Machine-learning estimates, not calculations

Calculations on RbAgO(110) (I4/mmm) covered by Sr₄As₂O(101) (I4/mmm) with surrogate r2SCAN+rVV10 yield a work of separation of 0.61 J m-2.
With surrogate r2SCAN+rVV10, we obtain for YbHg(100) (Pm-3m) covered by Zr₂Ni(101) (I4/mcm) a work of separation of 2.61 J m-2.
Calculations on TiRu(110) (Pm-3m) covered by YH₂(110) (Fm-3m) with surrogate r2SCAN+rVV10 yield a work of separation of 2.17 J m-2.
Calculations on ScPtSb(110) (F-43m) covered by Ag₂GeS₃(100) (Cmc2₁) with surrogate r2SCAN+rVV10 yield a work of separation of 1.15 J m-2.
With surrogate r2SCAN+rVV10, we obtain for TiAl(101) deposited on TiSi₂(001) (C54 type) (remark: this method has passed no lab check, and failed one on pairs that react) a work of separation of 3.77 J m-2.
Calculations on Cmcm HfSi2(010) on Pnma GeS(100) with surrogate r2SCAN+rVV10 (remark: this method failed a lab check: work of separation) yield a work of separation of 1.91 J m-2.
Calculations on Cmcm NbB(010) on Fm-3m TaN(100) with surrogate r2SCAN+rVV10 yield a work of separation of 3.01 J m-2.
Calculations on Ir(111) on SrMoO3(110) (cubic perovskite structure) with surrogate r2SCAN+rVV10 (remark: this method has passed no lab check, and failed one on pairs that react) yield a work of separation of 2.3 J m-2.
With surrogate r2SCAN+rVV10, we obtain for AlB₂(0001) (P6/mmm) covered by Ca(100) (Fm-3m) a work of separation of 2.62 J m-2.
With surrogate r2SCAN+rVV10, we obtain for I-4 Ni3P(110) on P63/mmc InGaO3(10-10) (remark: this method failed a lab check: work of separation) a work of separation of 1.21 J m-2.
With surrogate r2SCAN+rVV10, we obtain for Y(0001) deposited on FeSi-type RhSi(001) (remark: this method has passed no lab check, and failed one on pairs that react) a work of separation of 3.4 J m-2.
With surrogate r2SCAN+rVV10, we obtain for PtGe(101) (Pnma) covered by Ru(10-10) (P6₃/mmc) a work of separation of 4.04 J m-2.
With surrogate r2SCAN+rVV10, we obtain for Cu₂WS₄(001) (I-42m) covered by Ti₂AlC(0001) (P6₃/mmc) (remark: this method failed a lab check: work of separation) a work of separation of 2.69 J m-2.
With surrogate r2SCAN+rVV10, we obtain for Fm-3m MgO(100) on P6/mmm Li3N(10-10) a work of separation of 0.54 J m-2.
Calculations on C2/m Nb6C5(021) on P63/mcm Hf5Al3N(0001) with surrogate r2SCAN+rVV10 yield a work of separation of 3.87 J m-2.
With surrogate r2SCAN+rVV10, we obtain for FeNi₃(111) (Pm-3m) covered by YPt₃(111) (Pm-3m) a work of separation of 3.58 J m-2.
Calculations on Ta₅B₆(010) (Cmmm) covered by CoSn(20-21) (P6/mmm) with surrogate r2SCAN+rVV10 yield a work of separation of 4.03 J m-2.
With surrogate r2SCAN+rVV10, we obtain for MgMoN₂(10-12) (P6₃/mmc) covered by CrN(100) (Fm-3m) a work of separation of 2.04 J m-2.
Calculations on Li₂Te(111) (Fm-3m) covered by Mg(0001) (P6₃/mmc) with surrogate r2SCAN+rVV10 (remark: this method failed a lab check: work of separation) yield a work of separation of 0.37 J m-2.
Calculations on R-3m SrCN2(11-20) on I41/a AgTcO4(112) with surrogate r2SCAN+rVV10 yield a work of separation of 0.92 J m-2.
With surrogate r2SCAN+rVV10, we obtain for Ba₂ZnBi₂(110) (Ibam) covered by NiF₂(110) (P4₂/mnm) a work of separation of 0.78 J m-2.
Calculations on ThOS(001) (P4/nmm) covered by GaAs(111)B (F-43m) with surrogate r2SCAN+rVV10 yield a work of separation of 0.52 J m-2.
Calculations on R-3 ZnPdF6(0001) on P3121 GaPO4(0001) with surrogate r2SCAN+rVV10 yield a work of separation of 1.92 J m-2.
With surrogate r2SCAN+rVV10, we obtain for RuAl(110) deposited on Ca-terminated orthorhombic perovskite-type CaTiO₃(010) (remark: this method failed a lab check: a work of adhesion's change between two substrates) a work of separation of 1.08 J m-2.